Properties predicted by machine learning for known or invented materials (not calculations).

formula; functional; remark; result
bismuth scandate/LaSc₀.₅In₀.₅O₃ heterojunction on LaSc₀.₅In₀.₅O₃(001); an ML model of a dielectric-dependent hybrid with spin–orbit coupling; this method failed a lab check; conduction band offset ΔEc (positive if lower in BiScO₃) 2.19 eV
KNbO3/BaSnO3 on PrScO3(001); an ML model of a dielectric-dependent hybrid with spin–orbit coupling; this method failed a lab check; conduction band offset ΔEc (positive if lower in KNbO₃) 0.12 eV
barium titanate/NaTa₀.₂₅Nb₀.₇₅O₃ heterojunction on Ba₀.₅Pb₀.₅Hf₀.₇₅Sn₀.₂₅O₃(001); an ML model of a dielectric-dependent hybrid with spin–orbit coupling; this method failed a lab check; conduction band offset ΔEc (positive if lower in BaTiO₃) -0.13 eV
Ba₀.₅Sr₀.₅Zr₀.₅Ti₀.₅O₃/potassium tantalate heterojunction on BaTiO₃(001); an ML model of a dielectric-dependent hybrid with spin–orbit coupling; this method failed a lab check; conduction band offset ΔEc (positive if lower in Ba₀.₅Sr₀.₅Zr₀.₅Ti₀.₅O₃) -0.59 eV
calcium titanate/SrZr₀.₅Hf₀.₅O₃ heterojunction on SrTiO₃(001); an ML model of a dielectric-dependent hybrid with spin–orbit coupling; this method failed a lab check; conduction band offset ΔEc (positive if lower in CaTiO₃) 1.77 eV
PbZr₀.₅Ti₀.₅O₃/Ba₀.₅Ca₀.₅ZrO₃ heterojunction on KNbO₃(001); an ML model of a dielectric-dependent hybrid with spin–orbit coupling; this method failed a lab check; conduction band offset ΔEc (positive if lower in PbZr₀.₅Ti₀.₅O₃) 1.06 eV
β-Al₁.₂₅In₀.₂₅Ga₀.₅O₃/β-(In₀.₁₂₅Ga₀.₈₇₅)₂O₃ heterojunction on β-Al₀.₇₅Ga₁.₂₅O₃(−201); an ML model of a dielectric-dependent hybrid with spin–orbit coupling; this method failed a lab check; conduction band offset ΔEc (positive if lower in β-Al₁.₂₅In₀.₂₅Ga₀.₅O₃) -0.83 eV
Ba₀.₅Ca₀.₅TiO₃/potassium niobate heterojunction on NdGaO₃(001); an ML model of a dielectric-dependent hybrid with spin–orbit coupling; this method failed a lab check; conduction band offset ΔEc (positive if lower in Ba₀.₅Ca₀.₅TiO₃) -0.69 eV
strontium hafnate/sodium antimonate heterojunction on NaNbO₃(001); an ML model of a dielectric-dependent hybrid with spin–orbit coupling; this method failed a lab check; conduction band offset ΔEc (positive if lower in SrHfO₃) -3.38 eV
β-Al₁.₂₅In₀.₂₅Ga₀.₅O₃/β-(Al₀.₇₅Ga₀.₂₅)₂O₃ heterojunction on β-Al₁.₂₅In₀.₂₅Ga₀.₅O₃(−201); an ML model of a dielectric-dependent hybrid with spin–orbit coupling; this method failed a lab check; conduction band offset ΔEc (positive if lower in β-Al₁.₂₅In₀.₂₅Ga₀.₅O₃) 0.46 eV
La₀.₅Y₀.₅Al₀.₅In₀.₅O₃/sodium antimonate heterojunction on SrTiO₃(001); an ML model of a dielectric-dependent hybrid with spin–orbit coupling; this method failed a lab check; conduction band offset ΔEc (positive if lower in La₀.₅Y₀.₅Al₀.₅In₀.₅O₃) -3.72 eV
BiGaO₃/K₀.₅Ag₀.₅Nb₀.₇₅Sb₀.₂₅O₃ heterojunction on LaAl₀.₇₅Ga₀.₂₅O₃(001); an ML model of a dielectric-dependent hybrid with spin–orbit coupling; this method failed a lab check; conduction band offset ΔEc (positive if lower in BiGaO₃) -1.18 eV
β-AlGaO₃/β-Ga₂O₃ heterojunction on β-Al₁.₅Ga₀.₅O₃(010); an ML model of a dielectric-dependent hybrid with spin–orbit coupling; this method failed a lab check; conduction band offset ΔEc (positive if lower in β-AlGaO₃) -1.19 eV
β-Al0.25Ga1.75O3/β-In0.5Ga1.5O3 on β-Ga2O3(001); an ML model of a dielectric-dependent hybrid with spin–orbit coupling; this method failed a lab check; conduction band offset ΔEc (positive if lower in β-Al₀.₂₅Ga₁.₇₅O₃) -0.53 eV
BiAl₀.₇₅Sc₀.₂₅O₃/sodium antimonate heterojunction on LSAT(001); an ML model of a dielectric-dependent hybrid with spin–orbit coupling; this method failed a lab check; conduction band offset ΔEc (positive if lower in BiAl₀.₇₅Sc₀.₂₅O₃) -1.11 eV
NaTa₀.₂₅Sb₀.₇₅O₃/YAl₀.₂₅In₀.₇₅O₃ heterojunction on Ba₀.₅Pb₀.₅TiO₃(001); an ML model of a dielectric-dependent hybrid with spin–orbit coupling; this method failed a lab check; conduction band offset ΔEc (positive if lower in NaTa₀.₂₅Sb₀.₇₅O₃) 2.08 eV
Ba0.5Pb0.5Zr0.5Ge0.5O3/CaZrO3 on KNbO3(001); an ML model of a dielectric-dependent hybrid with spin–orbit coupling; this method failed a lab check; conduction band offset ΔEc (positive if lower in Ba₀.₅Pb₀.₅Zr₀.₅Ge₀.₅O₃) 0.99 eV
BiYO3/LaAl0.5Sc0.5O3 on BaZrO3(001); an ML model of a dielectric-dependent hybrid with spin–orbit coupling; this method failed a lab check; conduction band offset ΔEc (positive if lower in BiYO₃) 1.42 eV
SrSn₀.₇₅Ti₀.₂₅O₃/potassium niobate heterojunction on KTaO₃(001); an ML model of a dielectric-dependent hybrid with spin–orbit coupling; this method failed a lab check; conduction band offset ΔEc (positive if lower in SrSn₀.₇₅Ti₀.₂₅O₃) -1.98 eV
SrSn₀.₇₅Ti₀.₂₅O₃/lead zirconate heterojunction on Sr₀.₅Pb₀.₅ZrO₃(001); an ML model of a dielectric-dependent hybrid with spin–orbit coupling; this method failed a lab check; conduction band offset ΔEc (positive if lower in SrSn₀.₇₅Ti₀.₂₅O₃) -0.19 eV
Ba₀.₅Pb₀.₅TiO₃/Sr₀.₅Pb₀.₅ZrO₃ heterojunction on LaAlO₃(001); an ML model of a dielectric-dependent hybrid with spin–orbit coupling; this method failed a lab check; conduction band offset ΔEc (positive if lower in Ba₀.₅Pb₀.₅TiO₃) 1.50 eV
β-AlIn₀.₂₅Ga₀.₇₅O₃/β-Al₁.₂₅In₀.₂₅Ga₀.₅O₃ heterojunction on β-Al₀.₂₅In₀.₂₅Ga₁.₅O₃(−201); an ML model of a dielectric-dependent hybrid with spin–orbit coupling; this method failed a lab check; conduction band offset ΔEc (positive if lower in β-AlIn₀.₂₅Ga₀.₇₅O₃) 0.13 eV
NaTaO3/LaAl0.5In0.5O3 on KNbO3(001); an ML model of a dielectric-dependent hybrid with spin–orbit coupling; this method failed a lab check; conduction band offset ΔEc (positive if lower in NaTaO₃) 2.22 eV
La₀.₅Y₀.₅Al₀.₅Sc₀.₅O₃/PbSn₀.₂₅Ti₀.₇₅O₃ heterojunction on SrSnO₃(001); an ML model of a dielectric-dependent hybrid with spin–orbit coupling; this method failed a lab check; conduction band offset ΔEc (positive if lower in La₀.₅Y₀.₅Al₀.₅Sc₀.₅O₃) -2.85 eV
Ba₀.₅Pb₀.₅ZrO₃/BaHf₀.₇₅Sn₀.₂₅O₃ heterojunction on SrZr₀.₂₅Sn₀.₇₅O₃(001); an ML model of a dielectric-dependent hybrid with spin–orbit coupling; this method failed a lab check; conduction band offset ΔEc (positive if lower in Ba₀.₅Pb₀.₅ZrO₃) 1.11 eV
Sr₀.₅Ca₀.₅SnO₃/potassium niobate heterojunction on SrTiO₃(001); an ML model of a dielectric-dependent hybrid with spin–orbit coupling; this method failed a lab check; conduction band offset ΔEc (positive if lower in Sr₀.₅Ca₀.₅SnO₃) -1.40 eV
β-(Al₀.₃₇₅Ga₀.₆₂₅)₂O₃/β-(In₀.₁₂₅Ga₀.₈₇₅)₂O₃ heterojunction on β-Al₀.₅Ga₁.₅O₃(001); an ML model of a dielectric-dependent hybrid with spin–orbit coupling; this method failed a lab check; conduction band offset ΔEc (positive if lower in β-Al₀.₇₅Ga₁.₂₅O₃) -0.86 eV
La0.5Y0.5LuO3/NaSbO3 on SrTiO3(001); an ML model of a dielectric-dependent hybrid with spin–orbit coupling; this method failed a lab check; conduction band offset ΔEc (positive if lower in La₀.₅Y₀.₅LuO₃) -4.04 eV
Sr0.5Pb0.5SnO3/PbSnO3 on SrZrO3(001); an ML model of a dielectric-dependent hybrid with spin–orbit coupling; this method failed a lab check; conduction band offset ΔEc (positive if lower in Sr₀.₅Pb₀.₅SnO₃) -0.03 eV
β-AlIn0.5Ga0.5O3/β-InGaO3 on β-Al1.25In0.5Ga0.25O3(−201); an ML model of a dielectric-dependent hybrid with spin–orbit coupling; this method failed a lab check; conduction band offset ΔEc (positive if lower in β-AlIn₀.₅Ga₀.₅O₃) -0.68 eV
PbZrO3/SrZr0.5Hf0.5O3 on SrTiO3(001); an ML model of a dielectric-dependent hybrid with spin–orbit coupling; this method failed a lab check; conduction band offset ΔEc (positive if lower in PbZrO₃) 1.54 eV
lanthanum scandate/Y₀.₅Bi₀.₅ScO₃ heterojunction on BaZr₀.₅Sn₀.₅O₃(001); an ML model of a dielectric-dependent hybrid with spin–orbit coupling; this method failed a lab check; conduction band offset ΔEc (positive if lower in LaScO₃) -1.22 eV